| compound | space group | theory | cohesive energy [eV/atom] |
|---|---|---|---|
| CaLa3Au4 | I4/mmm | ML-r²SCAN | 4.34 |
| TiCa5Si | P4/mmm | ML-r²SCAN | 2.92 |
| NaPb4Se5 | Pmma | ML-r2SCAN+rVV10 | 3.36 |
| TiTa2Nb2Pt14As | I4mm | ML-r²SCAN | 6.52 |
| Y4ScRu5 | P4/mmm | ML-r²SCAN | 5.51 |
| Nb15Rh3Sn2 | P-3m1 | ML-r²SCAN | 6.25 |
| Y6RuIr5 | Cmmm | ML-r²SCAN | 6.34 |
| Ca2SrMg9 | R-3m | ML-r²SCAN | 1.84 |
| FeVC2 | P63/mmc | ML-r²SCAN | 6.15 |
| Sr4CrAu3 | P-6m2 | ML-r²SCAN | 3.15 |
| Ca2La6Ti2Se11 | Cmmm | ML-r²SCAN | 5.19 |
| Cr2SiAl3 | P-4m2 | ML-r²SCAN | 3.84 |
| Hf8Co2As4W5 | Pmma | ML-r²SCAN | 6.46 |
| TiCu2O6 | P21/m | ML-r²SCAN | 4.56 |
| Hf7SiO16 | Pc | ML-r²SCAN | 7.62 |
| Zr2Pd2Al | P-4m2 | ML-r²SCAN | 5.32 |